Estimates, from a fitted model

# ML-estimated energy gap [eV]; ML-estimated enthalpy of formation from the elements [eV/atom]; ML-estimated melting point [kelvin]; ML-estimated CTE [10⁻⁶/K]; ML-estimated high-frequency dielectric constant
Pd0.25Pt0.75I2O6 is 1.57, -0.44, 770, 19, 4.8
Al2Fe2O5 is 3.11, -2.56, 1800, 8, 3.6
Cu1.3Ag0.7SrSnSe3S is 1.65, -0.83, 1100, 13, 7.2
ErNdS3 is 2.27, -2.35, 1900, 11, 6.8
Eu0.96Ce0.04Se is 2.07, -2.32, 2100, 13, 6.1
Y8Sb2O15 is 3.73, -3.39, 2100, 10, 4.0
Tb2W2Se2O15 is 3.74, -2.16, 1300, 9, 3.6
TlPCdS4 is 2.76, -0.55, 920, 15, 5.6
Ca3W0.96Mo0.04O6 is 3.50, -3.03, 2400, 11, 4.0
K3Sb2Br9 [P-3m1, #164] is 2.48, -1.24, 800, 34, 4.2
Tl2SeBr6 is 2.04, -0.54, 680, 36, 5.7
AsPd0.02Ru0.98S is 1.10, -0.55, 1600, 7.9, 17
AlP0.77Sb0.23 is 1.86, -0.64, 1900, 3.8, 8
Cu2Sr3N4H5SeCl is 2.32, -0.84, 1000, 16, 4.0
Al0.02Ga0.98As is 1.45, -0.41, 1400, 6.2, 11
Ag0.95Li0.05CdAsSe3 is 1.57, -0.30, 800, 12, 8